Surrogate-model predictions

- P6_3/mmc titanium (10-10)/I-4 Ti3Ge (110): ML-predicted r²SCAN+rVV10 work of separation 3.97 J/m^2
- Pd(001) on Ga2O3(11−20) (corundum structure): ML-predicted r²SCAN+rVV10 (remark: this method failed a lab check: a work of adhesion's change between two substrates) work of separation 1.36 J/m^2
- Fm-3m scandium monosulfide (100)/Pmc2_1 AlInN2 (110) [wurtzite (10-10)]: ML-predicted r²SCAN+rVV10 (remark: this method failed a lab check: work of separation) work of separation 1.62 J/m^2
- Fm-3m tantalum nitride (100)/Pnma yttrium scandate (001): ML-predicted r²SCAN+rVV10 (remark: this method failed a lab check: work of separation) work of separation 2.47 J/m^2
- Pm-3m NdHg (110)/P4/mmm CoPt (001): ML-predicted r²SCAN+rVV10 work of separation 3.52 J/m^2
- Fd-3m cobalt(II,III) oxide (100)/I4/mmm Sr3Ti2O7 (001): ML-predicted r²SCAN+rVV10 work of separation 2.16 J/m^2
- Fd-3m dititanium carbide (110)/I-42d silver indium sulfide (101): ML-predicted r²SCAN+rVV10 (remark: this method failed a lab check: work of separation) work of separation 3.81 J/m^2
- R-3m KNdS2 (10-14)/Ibam silicon disulfide (010): ML-predicted r²SCAN+rVV10 work of separation 0.21 J/m^2
- P6/mmm niobium diboride (11-20)/P4/nmm tin monoxide (001): ML-predicted r²SCAN+rVV10 (remark: this method failed a lab check: work of separation) work of separation 1.02 J/m^2
- nickel (111) in contact with TaN-terminated ditantalum nitride (−12−11) (ε-Fe2N structure): ML-predicted r²SCAN+rVV10 (remark: this method has passed no lab check, and failed one on pairs that react) work of separation 4.43 J/m^2
- R-3m RbTmO2 (0001)/F-43m gallium nitride (110): ML-predicted r²SCAN+rVV10 work of separation 0.47 J/m^2
- I4_1/amd tin (101)/P2_1/m vanadium pentoxide (001): ML-predicted r²SCAN+rVV10 (remark: this method failed a lab check: work of separation) work of separation 0.78 J/m^2
- P-3m1 Ag2F(01-11) on Pnma P2O5(100): ML-predicted r²SCAN+rVV10 (remark: this method failed a lab check: work of separation) work of separation 0.27 J/m^2
- Pm-3n trimolybdenum silicide (100)/I4/mmm Na2HgO2 (001): ML-predicted r²SCAN+rVV10 (remark: this method failed a lab check: work of separation) work of separation 2.04 J/m^2
- Cmcm SrSn (010)/Pm-3n trimolybdenum silicide (110): ML-predicted r²SCAN+rVV10 work of separation 1.79 J/m^2
- I4/mmm molybdenum disilicide (001)/P-3m1 silicon ditelluride (0001): ML-predicted r²SCAN+rVV10 work of separation 1.08 J/m^2